Estimated by a model fitted to DFT

Compound & Functional & Remark & Work of interfacial separation [J m-2] \\
\hline
Pm-3m YbIn(110) on Pm-3n Mo3Ge(100) & ML-predicted r2SCAN+rVV10 & - & 2.67 \\
Pnma Cr₃C₂(001)/I4̄2m Cu₂HgGeS₄(001) stack & ML-predicted r2SCAN+rVV10 & this method failed a lab check: work of separation & 2.78 \\